- HfSiO₄/largely disordered Pb₃Zr interface: ML-r²SCAN (remark: a learned potential made the glass) work of separation with slabs frozen at the interface geometry 0.53 J/m²
- HfO₂/crystalline Ti₃Hf interface, interfacial oxygen 7 nm⁻²: ML-r²SCAN (remark: a learned potential made the glass) work of separation with slabs frozen at the interface geometry 3.34 J/m²
- crystalline IrRu on amorphous HfO2: ML-r²SCAN (remark: a learned potential made the glass) work of separation with slabs frozen at the interface geometry 1.53 J/m²
- CuW on amorphous HfSiO4: ML-r²SCAN (remark: a learned potential made the glass) work of separation with slabs frozen at the interface geometry 0.97 J/m²